Predictions of a model fitted to DFT for materials that may not exist (not simulated directly):

ML-r2SCAN run on Th₂Ag (No. 140) (remark: without LO-TO splitting) finished: highest Γ-point phonon frequency = 143 cm^-1
ML-r2SCAN+rVV10 run on Tl3Sc3US8 (R-3m) (remark: without LO-TO splitting) finished: highest Γ-point phonon frequency = 332 cm^-1
ML-r2SCAN+rVV10 run on iridium(III) sulfide (No. 167) (remark: without LO-TO splitting) finished: highest Γ-point phonon frequency = 452 cm^-1
ML-r2SCANh run on Rb₄Mn₂AlCrS₈ (No. 15) (remark: without LO-TO splitting) finished: highest Γ-point phonon frequency = 449 cm^-1
ML-r2SCAN run on Cu₂AuAsSe₄ (No. 121) (remark: without LO-TO splitting) finished: highest Γ-point phonon frequency = 227 cm^-1
ML-r2SCAN+U run on MnH2SiPO6 (C2/m) (remark: without LO-TO splitting) finished: highest Γ-point phonon frequency = 3220 cm^-1
ML-r2SCAN+U run on Ni6GeO8 (Fm-3m) (remark: without LO-TO splitting) finished: highest Γ-point phonon frequency = 619 cm^-1
ML-PBE0 run on GeRuPb₂O₈ (No. 88) (remark: without LO-TO splitting) finished: highest Γ-point phonon frequency = 753 cm^-1
ML-r2SCAN+U run on Ba₂FeSe₂O₇ (No. 113) (remark: without LO-TO splitting) finished: highest Γ-point phonon frequency = 810 cm^-1
ML-r2SCAN run on Ti₁₂Co₂C₄N₃ (No. 166) (remark: without LO-TO splitting) finished: highest Γ-point phonon frequency = 713 cm^-1
ML-r2SCAN run on La3Ti10Sn6P8Pb6 (Cmmm) (remark: without LO-TO splitting) finished: highest Γ-point phonon frequency = 387 cm^-1
ML-r2SCAN run on K₃Ta₃B₄O₁₅ (No. 161) (remark: without LO-TO splitting) finished: highest Γ-point phonon frequency = 1366 cm^-1